- SnSr2SbP (P2_1/m): ML-r²SCAN+rVV10 universal elastic anisotropy index 1.76
- Sc2RuZnN (scandium ruthenium zinc nitride) (P4/mmm): ML-r2SCAN universal elastic anisotropy index 0.78
- BaIn3P2Rh3O (F-43m): ML-r2SCAN universal elastic anisotropy index 0.31
- CaAl2 intermetallic (P6/mmm): ML-r²SCAN+rVV10 universal elastic anisotropy index 0.57
- V5Ag intermetallic (P-62m): ML-r2SCAN universal elastic anisotropy index 0.150
- Cs2PrCl6 (cesium praseodymium chloride) (P-3m1): ML-r²SCAN+U universal elastic anisotropy index 0.58
- YPdPb intermetallic (P-62m): ML-r2SCAN universal elastic anisotropy index 0.40
- magnesium tungstate (MgWO4) (Cmmm): ML-r²SCAN+U universal elastic anisotropy index 2.64
- CaPdSn3 intermetallic (I4mm): ML-r2SCAN universal elastic anisotropy index 0.75
- thallium(I) oxide (Tl2O) (R-3m): ML-r²SCAN+rVV10 universal elastic anisotropy index 1.48
- Co2IrGa3 intermetallic (P4/mmm): ML-r2SCAN universal elastic anisotropy index 0.249
- ZnMn4Te8 (zinc manganese telluride) (F-43m): ML-r2SCAN universal elastic anisotropy index 0.33
- In4MgGeSe8 (R3m): ML-r²SCAN+rVV10 universal elastic anisotropy index 2.27
- Ba2PtIrO6 (barium platinum iridium oxide) (C2/m): ML-r2SCAN universal elastic anisotropy index 2.50
- Y4Ni3Al16 (P4/mmm): ML-r2SCAN universal elastic anisotropy index 0.107
- Mg3CuAl2 (P4/mmm): ML-r2SCAN universal elastic anisotropy index 2.80
- AgLaHfS4 (silver lanthanum hafnium sulfide) (Imma): ML-r2SCAN universal elastic anisotropy index 0.62
- Ni14GaAs (P4/mmm): ML-r2SCAN universal elastic anisotropy index 0.80
- Zn7Ga8Rh49 intermetallic (Cmm2): ML-r2SCAN universal elastic anisotropy index 0.33
- PtAgCaNaF8 (I-4m2): ML-r2SCAN universal elastic anisotropy index 0.40
- Ga2Al3O8 (gallium aluminum oxide) (C2/m): ML-r2SCAN universal elastic anisotropy index 0.83
- NiSiAs (Pmn2_1): ML-r2SCAN universal elastic anisotropy index 1.34
- WNi4Rh intermetallic (Cmmm): ML-r2SCAN universal elastic anisotropy index 0.68
- Zr9Ta4Ga9Ni2 intermetallic (P-62m): ML-r2SCAN universal elastic anisotropy index 0.236
- NiCu4P2 (nickel copper phosphide) (P4/mmm): ML-r²SCAN+rVV10 universal elastic anisotropy index 1.87
- ordered CuTe0.75S0.25 (Pmn2_1): ML-r2SCAN universal elastic anisotropy index 0.66
- ScSr8 intermetallic (I4/mmm): ML-r2SCAN universal elastic anisotropy index 4.1
- Mg11Bi6O3 (I4/mcm): ML-r2SCAN universal elastic anisotropy index 0.63
- Sc2NiAs (scandium nickel arsenide) (P312): ML-r2SCAN universal elastic anisotropy index 0.183
- Mn3Co8Si5 (manganese cobalt silicide) (Pm-3m): ML-r2SCAN universal elastic anisotropy index 0.45
- Zr5H6S4 (I4/mmm): ML-r2SCAN universal elastic anisotropy index 0.91
- Ca4Mg6Fe2CoW (Fm-3m): ML-r2SCAN universal elastic anisotropy index 0.76